At the ML-HSEsol level, lanthanum niobate [P2₁, #4] (remark: without LO-TO splitting) shows a highest optical phonon frequency at Γ of 865 1/cm.
At the ML-PBE0 level, SbBO4 [I41/amd] (remark: without LO-TO splitting) shows a highest optical phonon frequency at Γ of 1057 1/cm.
According to ML-r²SCAN+U, Ba₆MnZn₂Ni₂C₄O₁₈ [I2₁2₁2₁, #24] (remark: without LO-TO splitting) has a highest optical phonon frequency at Γ of 1385 1/cm.
At the ML-r²SCAN level, ZnCr2S4 [Fd-3m] (remark: without LO-TO splitting) shows a highest optical phonon frequency at Γ of 393 1/cm.
According to ML-r²SCAN+rVV10, Cs₄Y₂PaVSeS₈ [P2₁/c, #14] (remark: without LO-TO splitting) has a highest optical phonon frequency at Γ of 347 1/cm.
At the ML-r²SCAN+U level, Sn₂VO₆ [Pnma, #62] (remark: without LO-TO splitting) shows a highest optical phonon frequency at Γ of 796 1/cm.
At the ML-r²SCAN+rVV10 level, CdMg₂Te₃ [Cc, #9] (remark: without LO-TO splitting) shows a highest optical phonon frequency at Γ of 263 1/cm.
At the ML-r²SCAN level, BiPtIr₂O₆ [Cmmm, #65] (remark: without LO-TO splitting) shows a highest optical phonon frequency at Γ of 691 1/cm.
At the ML-r²SCAN+rVV10 level, Ca₂BiInS₅ [P1, #1] (remark: without LO-TO splitting) shows a highest optical phonon frequency at Γ of 336 1/cm.
At the ML-r²SCAN level, CuNb2O6 [P42/mnm] (remark: without LO-TO splitting) shows a highest optical phonon frequency at Γ of 840 1/cm.
According to ML-r²SCAN+rVV10, K2Na2ThSe4 [C2/m] (remark: without LO-TO splitting) has a highest optical phonon frequency at Γ of 221 1/cm.
At the ML-r²SCAN+U level, ZnCoO(PO4) [P-1] (remark: without LO-TO splitting) shows a highest optical phonon frequency at Γ of 1085 1/cm.
According to ML-r²SCAN, PtMg₅O₆ [P6₃/mmc, #194] (remark: without LO-TO splitting) has a highest optical phonon frequency at Γ of 697 1/cm.
According to ML-r²SCAN, AlTiNbO₆ [Pc, #7] (remark: without LO-TO splitting) has a highest optical phonon frequency at Γ of 850 1/cm.
According to ML-r²SCAN+U, Cu₁₁O₁₂ [C2/m, #12] (remark: without LO-TO splitting) has a highest optical phonon frequency at Γ of 647 1/cm.
According to ML-r²SCAN, Re₂Si [I4/mmm, #139] (remark: without LO-TO splitting) has a highest optical phonon frequency at Γ of 358 1/cm.